tetragonal SrO₂(001)/chalcopyrite AgInTe₂(001) interface / ML-r²SCAN+rVV10 (remark: this method failed a lab check) / work of separation W_sep 0.22 J m⁻²
orthorhombic Be₂AlPN₄ in Pnma / ML-DFT-r2SCAN / low-frequency dielectric constant 8.8
ScAg on Ga2AsSb(001) / ML-DFT-r2SCAN / γ_int -0.85 J m⁻²
tetragonal Ca₆Te₃S in P4₂/mmc, (102) surface plane / ML-DFT-r2SCAN / ΔE_ads(H₂O) at the r²SCAN level -1.20 eV
orthorhombic ScWB₄ (scandium tungsten boride) in Pbam / ML-DFT-r2SCAN / low-frequency dielectric constant 35.6
glassy Mo-Fe-Si-Y (25 at.% Fe, 18 at.% Si and 14 at.% Y, balance Mo) / ML-DFT-r2SCAN (remark: a learned potential made the glass) / volumetric mass density 7.36 g/cm3
tetragonal Hf₃GeO₈ in I4̄2m, V_Hf migration, ion charge: 4, path: the easiest / ML-HSE06 on a learned potential's paths / diffusion barrier 2.84 eV
rhombohedral ScCr₂As₃ (scandium chromium arsenide) in R3m / ML-r²SCAN+rVV10 / bulk elastic modulus 95 GPa
silicon boron lanthanum oxide glass (Si₀.₅B₀.₂₉La₀.₂₁O₁.₇₅) / ML-r²SCAN+rVV10 (remark: a learned potential made the glass) / volumetric mass density 3.26 g/cm3
orthorhombic Ca₂Tm₃In₂SbTe₅S₆ in Cmc2₁ / ML-r²SCAN+rVV10 / CBM effective mass 0.58 m_e
monoclinic K₂Hg₂PdBr₈ (potassium mercury palladium bromide) in C2/m / ML-r²SCAN+rVV10 (remark: without LO-TO splitting) / highest phonon wavenumber at q = 0 (without LO–TO splitting) 252 cm⁻¹
K2ZnZrSe3S in Pm, temperature: 300 / ML-r²SCAN+rVV10 / isotopically pure average lattice thermal conductivity at room temperature (r2SCAN, BTE) 1.39 W/m-K
hexagonal TiTa₂Cr₂B₄C₃ in P6̄m2, (202̄5) surface plane / ML-DFT-r2SCAN / surface energy 3.15 J m⁻²
tetragonal AgB₃P₂Se₂ in P4̄m2 / ML-DFT-r2SCAN / ε_inf 8.7
trigonal Al₂Si₇C₇N₂ in P3m1, C-on-Si antisite, growth conditions giving the lowest defect formation energy / ML-r²SCAN with HSE06 band edges (remark: further charges may be stable) / midgap formation energy 3.40 eV
Nd2SnPd2Pt in P-3m1 / ML-r²SCAN+rVV10 (remark: without LO-TO splitting) / highest phonon wavenumber at q = 0 (without LO–TO splitting) 168 cm⁻¹
rhombohedral Sr₃Mo₂O₉ (strontium molybdenum oxide) in R3̄c, (101̄4) surface plane, from the bulk band edges / ML-DFT-HSE06 / ionization energy 7.55 eV
cubic MnSc₂S₄ (manganese scandium sulfide) in Fd3̄m / ML-r²SCAN and PBEsol+U / ε_inf 7.18
C9H21CuIN3 in P-1 / ML-r²SCAN+rVV10 / hole effective mass mh* 15.1 m_e
triclinic Pd₈TcSe₁₅ (palladium technetium selenide) in P1, (101̄) surface plane / ML-r²SCAN+rVV10 / work function 5.36 eV
trigonal Sr₂CaAs₂ (strontium calcium arsenide) in P3̄m1 / ML-DFT-r2SCAN / r2SCAN high-frequency relative permittivity 7.45
Na4Li8K3Bi in I4/mmm / ML-DFT-r2SCAN / shear modulus 4.48 GPa
monoclinic BAl₇N₈ in Cm, neutral N vacancy, in the nitrogen-rich limit / ML-DFT-r2SCAN / formation enthalpy 5.31 eV
amorphous Si67Mg28Y5 oxynitride with 9% N / ML-DFT-r2SCAN (remark: a learned potential made the glass) / estimated bandgap with tail states 3.88 eV
OsRu on a-SiO₂ / ML-DFT-r2SCAN (remark: a learned potential made the glass) / unrelaxed W_sep 0.88 J m⁻²
NbIr₃/ZnO(0001̄) / ML-DFT-r2SCAN / γ_int 1.54 J m⁻²
monoclinic RbBa₂ScC₂O₈ in C2/c, (001) surface plane, from the bulk band edges / ML-DFT-r2SCAN / ionization energy 4.72 eV
VNi20Sn2B6 in Fm-3m / ML-DFT-r2SCAN / bulk resistivity at room temperature 42.8 μΩ·cm
Zr6Ru5Cu in P21/c / ML-DFT (LDA) / E_f -0.54 eV atom⁻¹
monoclinic intermetallic Mn₃Ni₄Rh in C2/m / ML-DFT-r2SCAN / shear modulus 84 GPa
monoclinic SrScAlTiO₆ in Pc / ML-DFT-r2SCAN (remark: without LO-TO splitting) / highest phonon wavenumber at q = 0 (without LO–TO splitting) 785 cm⁻¹
tetragonal CsCuTe₄ (cesium copper telluride) in P4₂/mnm / ML-GW (G₀W₀@r²SCAN) / estimated band-gap energy 0.94 eV